Surrogate-model predictions

At the surrogate r2SCAN+rVV10 level, hexagonal Zr5Al3C (0001) on a cubic SrCl2 (111) substrate (remark: this method failed a lab check: work of separation) shows a work of separation of 0.8 J/m². According to surrogate r2SCAN+rVV10, trigonal Ag2F (10-10) on a face-centered cubic Ag (111) substrate has a work of separation of 1.47 J/m². According to surrogate r2SCAN+rVV10, kesterite Cu2ZnSnS4 (001) on a cubic SrN2O6 (100) substrate has a work of separation of 0.43 J/m². At the surrogate r2SCAN+rVV10 level, orthorhombic Nb2B3 (010) on a tetragonal CuGaSe2 (101) substrate (remark: this method failed a lab check: work of separation) shows a work of separation of 2.57 J/m². At the surrogate r2SCAN+rVV10 level, hexagonal Sr (0001) on a rhombohedral LaCuO2 (11-20) substrate (remark: this method failed a lab check: work of separation) shows a work of separation of 0.84 J/m². At the surrogate r2SCAN+rVV10 level, Ni(001) on V-ended VB2(0001) (aluminium diboride structure) (remark: this method has passed no lab check, and failed one on pairs that react) shows a work of separation of 5.72 J/m². At the surrogate r2SCAN+rVV10 level, TiO2 (100) [P4_2/mnm] on a trigonal Hf2N2S (01-11) substrate shows a work of separation of 0.93 J/m². According to surrogate r2SCAN+rVV10, orthorhombic TiGe2 (111) on an orthorhombic ZrTe5 (010) substrate has a work of separation of 0.39 J/m². According to surrogate r2SCAN+rVV10, rock-salt HgPo (100) on a tetragonal Cu2WS4 (001) substrate (remark: this method failed a lab check: work of separation) has a work of separation of 0.26 J/m². At the surrogate r2SCAN+rVV10 level, Pm-3m BaMoO3(100) on C2/m CuAl(001) shows a work of separation of 2.67 J/m². At the surrogate r2SCAN+rVV10 level, hexagonal Hf5Si3 (0001) on a hexagonal Sc5Ge3 (0001) substrate shows a work of separation of 3.8 J/m². According to surrogate r2SCAN+rVV10, Tl(0001) on Pd2Si(11−21) (Fe2P structure) (remark: this method has passed no lab check, and failed one on pairs that react) has a work of separation of 1.51 J/m². According to surrogate r2SCAN+rVV10, tetragonal WSi2 (110) on a L12 VRh3 (100) substrate has a work of separation of 5.23 J/m². According to surrogate r2SCAN+rVV10, AgMg (110) in contact with N-terminated Ti3AlN (001) (remark: this method has passed no lab check, and failed one on pairs that react) has a work of separation of 1.92 J/m². At the surrogate r2SCAN+rVV10 level, tetragonal ZrS (001) on a tetragonal YSi2 (001) substrate shows a work of separation of 0.57 J/m². According to surrogate r2SCAN+rVV10, hexagonal Pt2Ge (10-10) on a tetragonal W5Si3 (100) substrate has a work of separation of 3.4 J/m². According to surrogate r2SCAN+rVV10, β-Mo2N (001) on an orthorhombic Sr3P4 (100) substrate (remark: this method failed a lab check: work of separation) has a work of separation of 2.59 J/m². At the surrogate r2SCAN+rVV10 level, monoclinic Ni3Sn4 (100) on a rhombohedral KHoS2 (0001) substrate (remark: this method failed a lab check: work of separation) shows a work of separation of 0.44 J/m². At the surrogate r2SCAN+rVV10 level, α-Ta (110) on an orthorhombic K2PtS2 (001) substrate (remark: this method failed a lab check: work of separation) shows a work of separation of 0.35 J/m². At the surrogate r2SCAN+rVV10 level, rhombohedral LaCuO3 (11-20) on a rhombohedral NdAlO3 (10-14) substrate (remark: this method failed a lab check: work of separation) shows a work of separation of 3 J/m². According to surrogate r2SCAN+rVV10, P-421c Pd4S(100) on Cmc21 Ge2ON2(110) (remark: this method failed a lab check: work of separation) has a work of separation of 2.61 J/m². According to surrogate r2SCAN+rVV10, Pb (001) in contact with HfGeO4 (112) (remark: this method failed a lab check: a work of adhesion's change between two substrates) has a work of separation of 0.93 J/m². According to surrogate r2SCAN+rVV10, sillenite Bi12GeO20 (100) on an orthorhombic GeAsSe (001) substrate has a work of separation of 0.32 J/m². At the surrogate r2SCAN+rVV10 level, P63mc Ru7B3(10-10) on Im-3m V(110) shows a work of separation of 5.93 J/m². According to surrogate r2SCAN+rVV10, R-3m BaSiF6(11-20) on Fm-3m NaF(100) has a work of separation of 0.4 J/m². At the surrogate r2SCAN+rVV10 level, I41/amd WB(001) on I4/mcm Hf2Si(101) shows a work of separation of 4.05 J/m². According to surrogate r2SCAN+rVV10, cubic Sc3InN (110) on a monoclinic BaBiO3 (10-1) substrate (remark: this method failed a lab check: work of separation) has a work of separation of 4.18 J/m². At the surrogate r2SCAN+rVV10 level, P6422 TaSi2(10-11) on C2/m Ni3Sn4(20-1) shows a work of separation of 2.66 J/m². At the surrogate r2SCAN+rVV10 level, P6/mmm ThNi2(10-10) on Pm-3n Nb3Au(111) shows a work of separation of 4.88 J/m². According to surrogate r2SCAN+rVV10, trigonal Ta2C (10-10) on a hexagonal Co (0001) substrate has a work of separation of 5.2 J/m². According to surrogate r2SCAN+rVV10, cubic Ti2C (110) on a cubic Ni3Ge (110) substrate has a work of separation of 5.22 J/m². According to surrogate r2SCAN+rVV10, hexagonal PtSb (10-11) on a hexagonal NiAs (10-10) substrate has a work of separation of 1.46 J/m².